# Estimates from a network trained on simulations for possibly hypothetical materials (not first-principles results)

[ML-r²SCAN] B2 Mn1 Rh5 [Immm, orthorhombic]: ΔHf = -0.31 eV per atom
[ML-r²SCAN] Ir1 N2 Rb2 [P-3m1, trigonal]: ΔHf = -0.08 eV per atom
[ML-r²SCAN+rVV10] O1 Rb6 Te2 [P-3m1, trigonal]: ΔHf = -1.21 eV per atom
[ML-r²SCAN+rVV10] Lu2HfS5 [C2/m]: ΔHf = -2.12 eV per atom
[ML-HSE] Au1 Er2 Pt1 [Pmc21, orthorhombic]: ΔHf = -1.21 eV per atom
[ML-r²SCAN] Cs1 H4 O5 Sb1 [P-1, triclinic]: ΔHf = -1.38 eV per atom
[ML-r²SCAN+rVV10] Al4 S1 Sb1 Te2 [P4/mbm, tetragonal]: ΔHf = -0.34 eV per atom
[ML-r²SCAN] Ge1 O1 U1 [P4/nmm, tetragonal]: ΔHf = -2.00 eV per atom